The numbers that follow are not calculations or measurements: all are machine-learned estimates of what the specified method would give. Some random noise has been added.

Based on ML-predicted r²SCAN, the interfacial segregation energy (energy at the preferred interface site, taking the semiconductor interior as zero) for an extra Li atom between lattice sites at the boundary between Si(001) and a film of BaSi₆ (remark: an idealized interface) is estimated at -0.48 eV.
The interface segregation energy for substitutional Ga at the interface of Sc₃CoC₄ (relaxed from COD 4109719) on SiGe(001) (remark: an idealized interface), according to ML-predicted r²SCAN, is about -1.3 eV.
With exchange and correlation described by ML-predicted r²SCAN, the interface segregation energy for substitutional S on the Si site where ErAu meets Si(111) (remark: an idealized interface) is -2.2 eV.
We consider a single Ni interstitial placed at the RhGe-on-Ge(001) interface (remark: an idealized interface), for which the ML-predicted r²SCAN dopant segregation energy is -2.0 eV.
Turning to an extra N atom between lattice sites at the interface of SiGe(001) with an overlayer of VP₄ (remark: an idealized interface), the ML-predicted r²SCAN interfacial segregation energy amounts to -1.3 eV.
What does ML-predicted r²SCAN give for the dopant segregation energy of an interface between ZrMo₂ and Si(001) containing Na at an interstitial site (remark: an idealized interface)? -1.3 eV.
In the ML-predicted r²SCAN description of Ni₃Ge on Ge(001) with interstitial Sc at the interface (remark: an idealized interface), the interfacial dopant segregation energy is about -3.0 eV.
The table lists the ML-predicted r²SCAN best-site segregation energy for Sn on a host lattice site at the buried interface of TiAl (L10)-covered SiGe(110) (remark: an idealized interface) as about -0.4 eV.
This section concerns a single Sc interstitial at the La/Si(111) interface (remark: an idealized interface), whose best-site segregation energy (interface minus semiconductor interior) in ML-predicted r²SCAN is -2.3 eV.
